Neural-network predictions for possibly hypothetical materials (not simulated directly)

ML-r2SCAN+rVV10 with HSE06 band edges predicts that the Td-WTe2–single-layer MoSi2N4 interface (remark: this method failed a lab check) has an electron injection barrier of 0.95 eV.
ML-DFT (r2SCAN) gives orthorhombic Na2Zn4O5 in Pnnm a bulk modulus of 99 GPa.
ML-PBE0 gives cubic NiHgO4 in Pa-3 a predicted band-gap energy of 2.35 eV.
ML-r2SCAN+rVV10 predicts that hexagonal CdBr2 (0001) [4H polytype] grown on cubic ZnSe (111)B, coincidence cell 2 (remark: this method failed a lab check) has an ideal work of separation of 0.24 J m-2.
ML-DFT (r2SCAN) predicts that the (021) surface of ZrSi2 in Cmcm has a DFT-r2SCAN adsorption energy of atomic oxygen of -1.63 eV.
ML-HSE06 + spin-orbit coupling gives Ga0.3125Al0.6875Sb/InAs (substrate: InP(001)) (remark: this method failed a lab check) a VBO (Al0.6875Ga0.3125Sb relative to InAs) of 0.46 eV.
ML-r2SCAN+rVV10 predicts that a bilayer of PbS2 (remark: this method failed a lab check) has a W_sep of 0.324 J m-2.
ML-r2SCAN+rVV10 predicts that monoclinic CoGe (001) grown on orthorhombic Co2Si (100) (remark: this method failed a lab check) has an ideal work of separation of 4.89 J m-2.
ML-DFT (r2SCAN) gives rhombohedral NiCo4O8 in R-3m a conduction-band effective mass of 3.3 mₑ.
ML-r2SCAN with HSE06 band edges gives a vacancy on the O sublattice in orthorhombic calcium metagermanate (CaGeO3) in Pnma (remark: further charges may be stable) a (+/0) donor level above the valence band of 3.14 eV.
an ML model of the study of a defect (r2SCAN+rVV10, against HSE06's band edges) predicts that interstitial H in Na3SbO in P21 (remark: further charges may be stable) has an energy of formation of the defect with the Fermi energy at the gap centre, in the growth limit that favours it of 1.14 eV.
ML-DFT (r2SCAN) gives orthorhombic Pt2AuZn4(110) surface in Cmmm a surface energy of 1.14 J m-2.